Approximate values from a learned model for known or invented materials (not simulated directly).

Nb2V3Si4(001) slab in P2_1/c
functional: ML-DFT-r2SCAN
vacuum work function: 4.04 eV

amorphous silicon titanium tantalum oxynitride (Ti/(Si+Ti+Ta) = 0.18, Ta/(Si+Ti+Ta) = 0.13, N/(N+O) = 0.2)
functional: ML-DFT-r2SCAN
remark: a learned potential made the glass
energy of formation (E_form): -2.50 eV atom⁻¹

Ca2SiSe4 in Pnma, (100) surface, from the bulk band edges
functional: ML-r2SCAN+rVV10
ionisation energy: 6.28 eV

1L h-BN in contact with Mo(110)
functional: ML-r2SCAN+rVV10
unrelaxed work of separation W_sep: 1.35 J m-2

amorphous SiO2–HfO2 dielectric stack whose Bi–Sn–O interlayer contains 3.6×10¹⁴ cations per square centimetre (50% Bi and 50% Sn)
functional: ML-DFT-r2SCAN
remark: a learned potential made the glass; this method failed a lab check; the HfO2 is largely crystalline
Vt shift: -0.371 V

sodium tetrafluoroaurate(III) (NaAuF4) in Fddd
functional: ML-DFT-HSE06
estimated electronic band gap: 4.43 eV

V3Zn15TcN13 in R3m
functional: ML-DFT-r2SCAN
E_form: -0.27 eV atom⁻¹

Ho2SiO4Se in Pbcm
functional: ML-DFT-HSE06
optical dielectric constant: 4.54

Nd2CoMnO6 in P2_1/c
functional: ML-r2SCAN+U
me*: 1.76 m0

amorphous Ta0.6Al0.24Te0.16O2.18
functional: ML-r2SCAN+rVV10
remark: a learned potential made the glass
formation energy relative to the pure elements: -2.77 eV atom⁻¹

fcc metallic rhodium, dilute Ag impurity
functional: ML-DFT-r2SCAN
solution energy relative to the elemental solute: 1.13 eV

amorphous Si60Al22Y18 oxide
functional: ML-DFT-r2SCAN
remark: a learned potential made the glass
energy of formation (E_form): -3.12 eV atom⁻¹

Zr3Mn2In(111) slab in P4/mmm
functional: ML-RPBE
RPBE-calculated hydrogen adsorption energy ΔE_H*: -0.80 eV

AlSbO3 in P222_1
functional: ML-r2SCAN+rVV10
remark: without LO-TO splitting
ω_max(Γ): 882 cm⁻¹

amorphous Co0.76B0.14P0.1
functional: ML-DFT-r2SCAN
remark: a learned potential made the glass; the modulus is about 15% above a fully relaxed glass's
Young modulus: 171 GPa

Cs2U3Te4O18(100) slab in P-1
functional: ML-RPBE
RPBE-calculated hydrogen adsorption energy ΔE_H*: -0.11 eV

SrIrGe2 in Cmcm
functional: ML-DFT-r2SCAN
estimated electronic band gap: 0.00 eV

NaGaSiS4 in P-1
functional: ML-DFT-r2SCAN
total (electronic + ionic) dielectric constant: 8.6

Br in Al at 700 K
functional: ML-DFT-r2SCAN
free energy change per solute atom on segregation from the bulk to grain boundaries: -1.61 eV

amorphous aluminum boron oxynitride (B/(Al+B) = 0.36, N/(N+O) = 0.5)
functional: ML-r2SCAN+rVV10
remark: a learned potential made the glass
ρ: 2.78 g/cm^3

elemental erbium (Er) in P6/mmm, dilute Pd impurity
functional: ML-DFT-r2SCAN
solution energy relative to the elemental solute: -1.03 eV

sodium aluminum dioxide (NaAlO2) in R-3m
functional: ML-r2SCAN+rVV10
hole mass: 2.23 m0

C6H12O2N2(011) slab in P-1, from the bulk band edges
functional: ML-DFT-r2SCAN
ionisation energy: 5.81 eV

trilithium niobate (Li3NbO4) in C2/c, Li_Nb + Nb_Li antisite pair, charge: 0
functional: ML-DFT-r2SCAN
antisite pair formation energy (nearby sites): 1.80 eV